Estimates, from a fitted model

ML-estimated forbidden gap [eV]
Pb0.9Ca0.1S (lead calcium sulfide) is 0.97
Ba2TmSbO6 is 4.32
ReOSe is 1.02
Rb0.75Cs0.25CuZrS3 is 1.45
AgHgSbS3 is 1.78
MoO1.84Se0.16 is 1.16
Cs2Cr2S5 (cesium chromium sulfide) is 1.25
Cs3LuB2S6 is 3.34
RbCr(CuS2)2 is 1.18
Ba2EuGaTe5 (barium europium gallium telluride) (space group Cmc21) is 1.12
SnH5CI1.7Br1.3N2 (space group Amm2) is 1.78
Ba2Cu3KS5 (barium copper potassium sulfide) (space group C2/m) is 0.57
Cu1.92O0.96N0.072Br0.048 is 2.41
S0.96Se0.04 is 2.58
K3Pt2O5.4S0.6 is 1.86
Cs2AgBiBr1.7I4.3 is 2.00
CsNb3S8 (cesium niobium sulfide) is 1.33
Rb1.95Cs0.05CuCl2Br2 is 1.84
Cr0.03Cd0.97Br2 (chromium cadmium bromide) is 4.26
H16P4.5As1.5O3 is 4.79
BaAsO is 1.28
Bi2Te2.98O0.02 is 0.18
Ag0.378Au0.042Bi2Se3 is 0.59
PdSr0.4Ca0.6O (palladium strontium calcium oxide) is 1.50